Si (P63/mmc), In on Si's site, in the growth that favours it most
functional: ML-r²SCAN with HSE06 band edges
remark: further charges may be stable
E_f(q = 0, EF = E_VBM): 1.5 eV

PtS2 (P-3m1), P on S's site, in the growth that favours it most
functional: ML-r²SCAN+rVV10 with HSE06 band edges
remark: further charges may be stable
E_f(q = 0, EF = E_VBM): 1.5 eV

Sb2Te2S (R-3m), N-on-S substitution, at the allowed chemical potentials that minimize its formation energy
functional: ML-r²SCAN+rVV10 with HSE06 band edges
remark: further charges may be stable
E_f(q = 0, EF = E_VBM): 2.9 eV

ZnHgSe2 (Pna2_1), Se vacancy, at the allowed chemical potentials that minimize its formation energy
functional: ML-r²SCAN with HSE06 band edges
remark: further charges may be stable
E_f(q = 0, EF = E_VBM): 1.3 eV

Zn5Be4Mg6Te10Se5 (P-1), Se vacancy, at the allowed chemical potentials that minimize its formation energy
functional: ML-r²SCAN+rVV10 with HSE06 band edges
remark: further charges may be stable
E_f(q = 0, EF = E_VBM): 2.1 eV

Eu2Li4SrNa2O6 (P2_1), Na on the Sr site, at the allowed chemical potentials that minimize its formation energy
functional: ML-r²SCAN with HSE06 band edges
remark: further charges may be stable
E_f(q = 0, EF = E_VBM): 0.5 eV

RhPSe (P2_13), F-on-Se substitution, at the allowed chemical potentials that minimize its formation energy
functional: ML-r²SCAN with HSE06 band edges
remark: further charges may be stable
E_f(q = 0, EF = E_VBM): 2.6 eV

GaSr2BaO4F (I4/mcm), Cl-on-O substitution, at the allowed chemical potentials that minimize its formation energy
functional: ML-r²SCAN with HSE06 band edges
remark: further charges may be stable
E_f(q = 0, EF = E_VBM): 3.9 eV

CaLi4P2 (R-3m), Li on the Ca site, at the allowed chemical potentials that minimize its formation energy
functional: ML-r²SCAN with HSE06 band edges
remark: further charges may be stable
E_f(q = 0, EF = E_VBM): 1.2 eV

FrDyS2 (R-3m), Ca on Fr's site, in the growth that favours it most
functional: ML-r²SCAN+rVV10 with HSE06 band edges
remark: further charges may be stable
E_f(q = 0, EF = E_VBM): 1.4 eV

MgO (F-43m), Sc on Mg's site, in the growth that favours it most
functional: ML-r²SCAN with HSE06 band edges
remark: further charges may be stable
E_f(q = 0, EF = E_VBM): 1.5 eV

Bi2O3 (C2/m), Br-on-O substitution, at the allowed chemical potentials that minimize its formation energy
functional: ML-r²SCAN+rVV10 with HSE06 band edges
remark: further charges may be stable
E_f(q = 0, EF = E_VBM): 2.6 eV